Surrogate-model predictions

I41md NbAs(001) on I-42d SiO2(001); ML-estimated r²SCAN+rVV10 (remark: this method failed a lab check: work of separation); W_sep 3.12 J/m²
cubic ScSe(100) on top of cubic Si(111); ML-estimated r²SCAN+rVV10 (remark: this method failed a lab check: work of separation); W_sep 1.86 J/m²
orthorhombic RuB₂(110) on top of tetragonal Pt₃Ge(112); ML-estimated r²SCAN+rVV10; W_sep 3.7 J/m²
SnSe(010) (Cmcm) on top of monoclinic As₂Se₃(010); ML-estimated r²SCAN+rVV10; W_sep 0.37 J/m²